| Formula | Symmetry | Theory | Shear modulus [GPa] |
|---|---|---|---|
| Cl₄CuRb | No. 15 | ML-r2SCAN+rVV10 | 6.4 |